formula, theory, electron injection barrier [eV]
Al3Sc(111) in contact with LaOBr(001) (matlockite structure), ML-r²SCAN+rVV10 with HSE06 band edges, 1.5
Al(111) in contact with CaO(001) (rock salt structure), ML-r²SCAN+rVV10 with HSE06 band edges, 1.6
Ir(111) in contact with Si-terminated La2SiO5(010) (X1 oxyorthosilicate structure), ML-r²SCAN+rVV10 with HSE06 band edges, 2.9
NiAl(110) in contact with CaF2(110) (fluorite structure), ML-r²SCAN+rVV10 with HSE06 band edges, 3.5
Tl(0001) in contact with BaO(110) (rock salt structure), ML-r²SCAN+rVV10 with HSE06 band edges, 0.7
RuAl(110) in contact with Sr-terminated SrHfO3(010) (orthorhombic perovskite structure), ML-r²SCAN+rVV10 with HSE06 band edges, 2.4
CuPd(110) in contact with Al2O3(11−20) (corundum structure), ML-r²SCAN+rVV10 with HSE06 band edges, 3.6
RuAl(110) in contact with Li3PO4(010) (lithiophosphate structure), ML-r²SCAN+rVV10 with HSE06 band edges, 4.1